I4/mmm Ca$_4$Bi$_2$O (001) on P$\bar{4}$3m Cu$_3$VSe$_4$ (110) by ML-r²SCAN+rVV10 with HSE06 band edges → conduction band offset of Ca$_4$Bi$_2$O with respect to Cu$_3$VSe$_4$ 0.7 eV
Pm$\bar{3}$m Sr$_3$BiN (110) on I$\bar{4}$ Cu$_2$ZnSnS$_4$ (100) by ML-r²SCAN+rVV10 with HSE06 band edges → conduction band offset of Sr$_3$BiN with respect to Cu$_2$ZnSnS$_4$ 0.2 eV
Fm$\bar{3}$m HgF$_2$ (100) on Pmc2$_1$ ScAlN$_2$ (100) [wurtzite (11-20)] by ML-r²SCAN+rVV10 with HSE06 band edges → conduction band offset of HgF$_2$ with respect to ScAlN$_2$ -3.2 eV
Pm$\bar{3}$m KZnF$_3$ (110) on Pnna GeAsSe (001) by ML-r²SCAN+rVV10 with HSE06 band edges → conduction band offset of KZnF$_3$ with respect to GeAsSe 1.2 eV
I4$_1$/amd TiO$_2$ (112) on I$\bar{4}$2d AgGaS$_2$ (101) by ML-r²SCAN+rVV10 with HSE06 band edges → conduction band offset of TiO$_2$ with respect to AgGaS$_2$ -1.2 eV
P4/nmm PbBrF (001) on Fd$\bar{3}$m Ge (111) by ML-r²SCAN+rVV10 with HSE06 band edges → conduction band offset of PbBrF with respect to Ge -0.2 eV
R-3m RbLuO2(0001) on P3221 SiO2(10-11), fit 2 by ML-r²SCAN+rVV10 with HSE06 band edges → conduction band offset of RbLuO$_2$ with respect to SiO$_2$ 2.9 eV
Pn$\bar{3}$m Ag$_2$O (110) on I4$_1$/a HfGeO$_4$ (112), fit 2 by ML-r²SCAN+rVV10 with HSE06 band edges → conduction band offset of Ag$_2$O with respect to HfGeO$_4$ -3.3 eV
P4/nbm BaAl$_2$Te$_4$ (100) on I$\bar{4}$2d AgAlSe$_2$ (101) by ML-r²SCAN+rVV10 with HSE06 band edges → conduction band offset of BaAl$_2$Te$_4$ with respect to AgAlSe$_2$ -0.2 eV
P4$_2$/nmc ZrO$_2$ (100) on Pm$\bar{3}$m RbHgF$_3$ (110) by ML-r²SCAN+rVV10 with HSE06 band edges → conduction band offset of ZrO$_2$ with respect to RbHgF$_3$ 3.3 eV
R$\bar{3}$m MgAl$_2$Se$_4$ (0001) on Fm$\bar{3}$m CaO (100) by ML-r²SCAN+rVV10 with HSE06 band edges → conduction band offset of MgAl$_2$Se$_4$ with respect to CaO -3.4 eV
P21/c XeF3(10-1) on R-3m TlSbTe2(0001) by ML-r²SCAN+rVV10 with HSE06 band edges → conduction band offset of XeF$_3$ with respect to TlSbTe$_2$ 0.9 eV
Pm$\bar{3}$m SrTiO$_3$ (110) on Fm$\bar{3}$m CaF$_2$ (111) by ML-r²SCAN+rVV10 with HSE06 band edges → conduction band offset of SrTiO$_3$ with respect to CaF$_2$ -3.2 eV
Fm-3m Rb2S(110) on P-4m2 AlInAs2(112) [zincblende (110)] by ML-r²SCAN+rVV10 with HSE06 band edges → conduction band offset of Rb$_2$S with respect to AlInAs$_2$ 0.1 eV
F$\bar{4}$3m GaSb (110) on I4/mmm Sr$_2$ZnN$_2$ (001) by ML-r²SCAN+rVV10 with HSE06 band edges → conduction band offset of GaSb with respect to Sr$_2$ZnN$_2$ -1.0 eV
P4/nmm PrSF(001) on P42/mnm SnO2(110) by ML-r²SCAN+rVV10 with HSE06 band edges (remark: 4f levels left out) → conduction band offset of PrSF with respect to SnO$_2$ 0.9 eV
P63/mmc CuScO2(10-10) on Fm-3m Cs2SnCl6(100) by ML-r²SCAN+rVV10 with HSE06 band edges → conduction band offset of CuScO$_2$ with respect to Cs$_2$SnCl$_6$ 1.8 eV
I-42m Cu2CdSnTe4(101) on P4/nmm NdOBr(001) by ML-r²SCAN+rVV10 with HSE06 band edges (remark: 4f levels left out) → conduction band offset of Cu$_2$CdSnTe$_4$ with respect to NdOBr -2.2 eV
F$\bar{4}$3m InSb (110) on Cmcm CsCuO (100), fit 3 by ML-r²SCAN+rVV10 with HSE06 band edges → conduction band offset of InSb with respect to CsCuO -1.5 eV
R$\bar{3}$m KErTe$_2$ (10$\bar{1}$4) on Pnma La$_2$TiO$_5$ (001) by ML-r²SCAN+rVV10 with HSE06 band edges (remark: 4f levels left out) → conduction band offset of KErTe$_2$ with respect to La$_2$TiO$_5$ -0.4 eV
I4mm BaSrTi$_2$O$_6$ (110) [perovskite (100)] on Pnnm FeAs$_2$ (010), fit 2 by ML-r²SCAN+rVV10 with HSE06 band edges → conduction band offset of BaSrTi$_2$O$_6$ with respect to FeAs$_2$ 0.5 eV
Fm-3m BaO(100) on P-3m1 ZrSe2(0001) by ML-r²SCAN+rVV10 with HSE06 band edges → conduction band offset of BaO with respect to ZrSe$_2$ 2.3 eV
Fm$\bar{3}$m MgO (100) on P2$_1$/c La$_2$SiO$_5$ (10$\bar{1}$) by ML-r²SCAN+rVV10 with HSE06 band edges → conduction band offset of MgO with respect to La$_2$SiO$_5$ 1.0 eV
Fm$\bar{3}$m MgSe (100) on C222$_1$ Y$_3$TaO$_7$ (010), fit 2 by ML-r²SCAN+rVV10 with HSE06 band edges → conduction band offset of MgSe with respect to Y$_3$TaO$_7$ -1.1 eV
Pm$\bar{3}$m BaSnO$_3$ (100) on Pmmn CrSBr (001) by ML-r²SCAN+rVV10 with HSE06 band edges → conduction band offset of BaSnO$_3$ with respect to CrSBr 1.3 eV
F$\bar{4}$3m SiGe (110) on F$\bar{4}$3m BAs (111)B by ML-r²SCAN+rVV10 with HSE06 band edges → conduction band offset of SiGe with respect to BAs -0.6 eV
Pnma Ca$_2$SiO$_4$ (100) on P4$_2$/mnm MgF$_2$ (100) by ML-r²SCAN+rVV10 with HSE06 band edges → conduction band offset of Ca$_2$SiO$_4$ with respect to MgF$_2$ 0.1 eV
Fm-3m K2O(110) on Fm-3m Rb2TeCl6(100), fit 2 by ML-r²SCAN+rVV10 with HSE06 band edges → conduction band offset of K$_2$O with respect to Rb$_2$TeCl$_6$ 2.0 eV
P4$_2$/nmc Zn$_3$P$_2$ (001) on R$\bar{3}$m RbDyO$_2$ (10$\bar{1}$4) by ML-r²SCAN+rVV10 with HSE06 band edges (remark: 4f levels left out) → conduction band offset of Zn$_3$P$_2$ with respect to RbDyO$_2$ -0.8 eV
P6$_3$/mmc InSe (0001) on R3m InSe (0001) by ML-r²SCAN+rVV10 with HSE06 band edges → conduction band offset of the film with respect to the substrate 0.0 eV
P4/nmm SrTiN2(001) on R-3m KLaO2(10-14), fit 2 by ML-r²SCAN+rVV10 with HSE06 band edges → conduction band offset of SrTiN$_2$ with respect to KLaO$_2$ -1.3 eV
P42/mnm FeGa3(101) on Pnma Cs2S(001) by ML-r²SCAN+rVV10 with HSE06 band edges → conduction band offset of FeGa$_3$ with respect to Cs$_2$S -1.0 eV